- Ba2Sr4AlSiO9F in I-4, no. 82: ML-DFT-r2SCAN vl 5.7 km s⁻¹
- Mg4CuZn5 in P4/mmm, no. 123: ML-DFT-r2SCAN vl 4.5 km s⁻¹
- Hf2GaTi in Amm2, no. 38: ML-DFT-r2SCAN vl 4.5 km s⁻¹
- Co4Pt5Zn in P4/mmm, no. 123: ML-DFT-r2SCAN vl 4.7 km s⁻¹
- Zn6NiAu in Cmm2, no. 35: ML-DFT-r2SCAN vl 4.1 km s⁻¹
- Cu2CoMoO6 in P42/nmc: ML-r2SCAN+U vl 6.0 km s⁻¹
- Sc4Cr6Pd4RhAu3 in Fmmm, no. 69: ML-DFT-r2SCAN vl 4.6 km s⁻¹
- Mo2Pd3Pt in Pmm2, no. 25: ML-DFT-r2SCAN vl 5.6 km s⁻¹
- Hf3Zr3AlSb2 in P-62m, no. 189: ML-DFT-r2SCAN vl 4.7 km s⁻¹
- LuAuO3 in Pbcm, no. 57: ML-DFT-r2SCAN vl 4.5 km s⁻¹
- samarium vanadate in I4_1/amd, no. 141: ML-DFT-r2SCAN vl 6.1 km s⁻¹
- Sc2Ni3CuAl4 in P-4m2, no. 115: ML-DFT-r2SCAN vl 5.7 km s⁻¹
- LiKO2 in C2/m, no. 12: ML-r2SCAN+U vl 5.6 km s⁻¹
- Li6TlPb3 in P2_1/m, no. 11: ML-DFT-r2SCAN vl 2.7 km s⁻¹
- Mg2PdIr in Pnma, no. 62: ML-DFT-r2SCAN vl 4.6 km s⁻¹
- Ba3In2(VO4)4 in P2_1/c, no. 14: ML-DFT-r2SCAN vl 4.9 km s⁻¹